Neither calculated nor measured, every value below is a machine-learned model's estimate of what the named method would find. Some random noise has been added.

For the Co_i–v_Ca pair in calcium fluoride (CaF2) (Fm-3m), ML-hybrid DFT (HSE06) gives the binding energy of the complex (isolated defects minus complex) for neutral defects as about 9.7 eV.
Using ML-hybrid DFT (HSE06), we find that the association energy (neutral defects, energy cost of separating the pair) for a complex of gold at a substitutional site and aluminum at a substitutional site in Si is 0.7 eV.
ML-DFT (r2SCAN) relaxed separation energy per unit area for the Ir(001)/RuO2(110) boundary decorated with Zr impurities at 7.7e14 cm⁻² (remark: not checked against measurements): 3.6 J/m2.
As for the P-on-Si substitution at the junction of Cd and Si(110) (remark: an idealized interface), the dopant segregation energy with ML-DFT (r2SCAN) comes out at -1.0 eV.
For reference, the ML-r2SCAN+rVV10 relaxed interfacial work of separation for C49-structured TiSi2(010) coated with Au(111), with 0.56 ML of S at the boundary (remark: this method has passed no lab check, and failed one on pairs that react) is about 0.27 J/m2.
Within the ML-hybrid DFT (HSE06) approximation, the overall binding energy for a vacancy with one S and two Sn on neighbouring lattice sites in diamond-cubic Ge (Fd-3m) (remark: all defects neutral) takes the value 3.6 eV.
We consider K (bcc) on Si(111) with a single Bi atom replacing Si at the interface (remark: an idealized interface), for which the ML-DFT (r2SCAN) dopant segregation energy is -2.31 eV.
Property: segregation energy (best interface site versus semiconductor bulk, negative values favour pile-up); system: the Ga_Ge substitutional defect at the interface between Lu3Si5 and Ge(001) (remark: an idealized interface); ML-DFT (r2SCAN) value: -1.11 eV.
The pair binding energy for neutral defects (energy released on pairing) that ML-hybrid DFT (HSE06) assigns to a nitrogen-on-germanium substitution complexed with iron in an interstitial position in zinc-blende SiGe (atomically ordered alloy) is 2.1 eV.
With the ML-r2SCAN+rVV10 functional, the work of adhesion (energy per area to part the interface into relaxed surfaces, leaving the impurity where the energy is lower) for the Ag(001)/IrO2(100) interface with B at a dose of 1.2e15 cm^-2 (remark: this method has passed no lab check, and failed one on pairs that react) works out to about 2.0 J/m2.
If ML-DFT (r2SCAN) is used for Ru(0001) on tetragonal zirconia-structured HfO2(001) with 1.0e15 F atoms per square centimetre between them (remark: not checked against measurements), the resulting separation energy per unit area (after relaxation, impurity kept on the side that minimizes the energy) is 1.04 J/m2.
In ML-hybrid DFT (HSE06), the incremental binding energy (separate cluster and interstitial minus the combined complex, all neutral) associated with the defect in diamond-cubic Ge (Fd-3m) made by adding an interstitial Ru atom to a dopant-vacancy complex of composition Te2V is 2.2 eV.
Estimated total binding energy (neutral cluster relative to all its separate neutral parts, positive if bound) for the TeB3V complex in silicon-I (ML-hybrid DFT (HSE06)): 5.2 eV.
